{"formula": "film of Rh(001) on TiC(001)", "xc": "ML-r2SCAN+rVV10", "remark": "this method failed a lab check", "work of separation W_sep [J/m^2]": 4.0}
{"formula": "film of AgMg(110) on rutile-structured GeO2(100)", "xc": "ML-r2SCAN+rVV10", "remark": "this method failed a lab check", "work of separation W_sep [J/m^2]": 1.6}
{"formula": "film of Cu(001) on polar orthorhombic hafnia-structured ZrO2(100)", "xc": "ML-r2SCAN+rVV10", "remark": "this method failed a lab check", "work of separation W_sep [J/m^2]": 1.1}
{"formula": "Cu3Au(111) on MgO(110) (rock salt structure)", "xc": "ML-r2SCAN+rVV10", "remark": "this method failed a lab check", "work of separation W_sep [J/m^2]": 1.7}
{"formula": "Zr(0001) on Ta2C(01−11) (anti-CdI2 structure)", "xc": "ML-r2SCAN+rVV10", "remark": "this method failed a lab check", "work of separation W_sep [J/m^2]": 4.1}
{"formula": "film of Pt3Sn(111) on HfSi2(101)", "xc": "ML-r2SCAN+rVV10", "remark": "this method failed a lab check", "work of separation W_sep [J/m^2]": 3.3}
{"formula": "film of Sr(111) on C54-structured TiSi2(111)", "xc": "ML-r2SCAN+rVV10", "remark": "this method failed a lab check", "work of separation W_sep [J/m^2]": 1.8}
{"formula": "film of Ni(001) on B-terminated ZrB2(0001)", "xc": "ML-r2SCAN+rVV10", "remark": "this method failed a lab check", "work of separation W_sep [J/m^2]": 5.6}
{"formula": "film of Ru(0001) on Co-terminated CoSi(111)", "xc": "ML-r2SCAN+rVV10", "remark": "this method failed a lab check", "work of separation W_sep [J/m^2]": 4.3}
{"formula": "TiAl(101) on Al-ended AlB2(0001) (aluminium diboride structure)", "xc": "ML-r2SCAN+rVV10", "remark": "this method failed a lab check", "work of separation W_sep [J/m^2]": 3.4}
{"formula": "film of Os(0001) on Mg2SiO4(100)", "xc": "ML-r2SCAN+rVV10", "remark": "this method failed a lab check", "work of separation W_sep [J/m^2]": 1.0}
{"formula": "film of Ti(0001) on BeAl2O4(101)", "xc": "ML-r2SCAN+rVV10", "remark": "this method failed a lab check", "work of separation W_sep [J/m^2]": 2.5}
{"formula": "film of Ag(001) on CaZrO3(001)", "xc": "ML-r2SCAN+rVV10", "remark": "this method failed a lab check", "work of separation W_sep [J/m^2]": 0.8}
{"formula": "film of TiN(001) on BaF2(110)", "xc": "ML-r2SCAN+rVV10", "remark": "this method failed a lab check", "work of separation W_sep [J/m^2]": 0.6}
{"formula": "Ga(010) on VSi2(0001) (C40 structure)", "xc": "ML-r2SCAN+rVV10", "remark": "this method failed a lab check", "work of separation W_sep [J/m^2]": 2.2}
{"formula": "film of Ag(111) on Al-terminated Ta2AlC(0001)", "xc": "ML-r2SCAN+rVV10", "remark": "this method failed a lab check", "work of separation W_sep [J/m^2]": 2.7}
{"formula": "RuAl(110) on Nb2C(01−12) (anti-CdI2 structure)", "xc": "ML-r2SCAN+rVV10", "remark": "this method failed a lab check", "work of separation W_sep [J/m^2]": 3.8}
{"formula": "film of Tl(0001) on MgF2(101)", "xc": "ML-r2SCAN+rVV10", "remark": "this method failed a lab check", "work of separation W_sep [J/m^2]": 0.3}
{"formula": "film of Pt3Sn(111) on Ta2C(01−12)", "xc": "ML-r2SCAN+rVV10", "remark": "this method failed a lab check", "work of separation W_sep [J/m^2]": 4.1}
{"formula": "film of CuPd(110) on V-terminated VB2(0001)", "xc": "ML-r2SCAN+rVV10", "remark": "this method failed a lab check", "work of separation W_sep [J/m^2]": 4.8}
{"formula": "film of Os(0001) on AlF3(01−12)", "xc": "ML-r2SCAN+rVV10", "remark": "this method failed a lab check", "work of separation W_sep [J/m^2]": 0.5}
{"formula": "Mg(0001) on MoO2(−101) (tugarinovite structure)", "xc": "ML-r2SCAN+rVV10", "remark": "this method failed a lab check", "work of separation W_sep [J/m^2]": 1.9}
{"formula": "film of Cu3Au(111) on Pd2Si(0001)", "xc": "ML-r2SCAN+rVV10", "remark": "this method failed a lab check", "work of separation W_sep [J/m^2]": 2.8}
{"formula": "film of CuZn(110) on VN(001)", "xc": "ML-r2SCAN+rVV10", "remark": "this method failed a lab check", "work of separation W_sep [J/m^2]": 1.5}